Approximate values from a learned model for possibly hypothetical materials.

Ca3Pd7B2 (R-3m, no. 166) by ML-r2SCAN meta-GGA => shear modulus G 48.4 GPa
Mg11Zn3In4Pd5 (R-3) by ML-r2SCAN meta-GGA => shear modulus G 29.9 GPa
Co2Ru5GeB2 (P4/mbm, no. 127) by ML-r2SCAN meta-GGA => shear modulus G 127 GPa
BaMn2(As2O7)2 (P-1) by ML-r²SCAN+U => shear modulus G 33.4 GPa
Ho4As8Se3S6 (C2/m) by ML-r²SCAN+D4 => shear modulus G 23.6 GPa
Zr3CuAl3Si2 (P-62m) by ML-r2SCAN meta-GGA => shear modulus G 82 GPa
Au6Ga2Ge (Ibam, no. 72) by ML-r2SCAN meta-GGA => shear modulus G 16.3 GPa
Ag2Fe6Sb5 (I4/mmm, no. 139) by ML-r2SCAN meta-GGA => shear modulus G 25.8 GPa
Ca2YAgPBr5 (P3m1) by ML-r²SCAN+rVV10 => shear modulus G 10.0 GPa
NaZrN2H (Pbcm) by ML-r2SCAN meta-GGA => shear modulus G 41.1 GPa
Y2CoIr3 (P63/mmc) by ML-r2SCAN meta-GGA => shear modulus G 71 GPa
Be4WO7 (F-43m) by ML-r2SCAN meta-GGA => shear modulus G 130 GPa
Ce11Zn22Sn18Ru3 (Cmcm, no. 63) by ML-r2SCAN meta-GGA => shear modulus G 44.4 GPa
Rb3La2YO6 (C2/m) by ML-r2SCAN meta-GGA => shear modulus G 39.6 GPa
Ni2OsC (P-6m2, no. 187) by ML-GGA-PBEsol => shear modulus G 115 GPa
Li2Sr3N6 (P63/mcm, no. 193) by ML-r2SCAN meta-GGA => shear modulus G 35.0 GPa